Estimates from a network trained on simulations for known or invented materials:

crystal & symmetry & theory & E$_{form}$ [eV atom⁻¹] \\
\hline
tetragonal IrRu$_3$ & P4/mmm & ML-r²SCAN & 0.01 \\
Ba2Am2Mn2S9 & P21/m & ML-r²SCAN & -1.64 \\
orthorhombic GaCuMnCa$_2$ & Imm2 & ML-r²SCAN & -0.22 \\
pyroxene-type GaBiO$_3$ & - & ML-r²SCAN & -1.70 \\
orthorhombic Ni$_6$Sc$_2$Zr$_3$CeO$_{16}$ & Pnma & ML-r²SCAN & -2.65 \\
orthorhombic PdOs$_2$Ru & Amm2 & ML-r²SCAN & 0.16 \\
tetragonal BiAgSe$_2$ & I4/m & ML-r2SCAN+rVV10 & -0.24 \\
tetragonal Zn$_2$Ni$_5$Si & I4/mmm & ML-r²SCAN & -0.31 \\